Q: What does ML-r²SCAN+D3 give for amorphous Ge0.29Si0.13Te0.19Se0.21S0.18 (remark: a learned potential made the glass)?
A: The formation energy is -0.18 eV/atom.

Q: What does ML-r²SCAN+D3 give for amorphous Ga0.05Ge0.12Se0.61S0.22 (remark: a learned potential made the glass)?
A: The formation energy is -0.09 eV/atom.

Q: What does ML-r²SCAN+D3 give for amorphous Ge0.15Si0.14Te0.71 (remark: a learned potential made the glass)?
A: The formation energy is 0.05 eV/atom.

Task: estimate the ML-r²SCAN+D3 result for amorphous Ge0.16As0.1Se0.36S0.38 (remark: a learned potential made the glass).
Answer: formation energy -0.11 eV/atom

Task: estimate the ML-DFT-r2SCAN result for amorphous Al0.73Si0.17Sr0.1O1.535 (remark: a learned potential made the glass).
Answer: formation energy -3.13 eV/atom

Task: estimate the ML-DFT-r2SCAN result for amorphous Si52Al29Ta19 oxide (remark: a learned potential made the glass).
Answer: formation energy -2.95 eV/atom

Task: estimate the ML-DFT-r2SCAN result for amorphous Si0.55Al0.39Ti0.06O1.805 (remark: a learned potential made the glass).
Answer: formation energy -2.99 eV/atom

Q: What does ML-DFT-r2SCAN give for amorphous Si0.8Sr0.2O1.8 (remark: a learned potential made the glass)?
A: The formation energy is -3.00 eV/atom.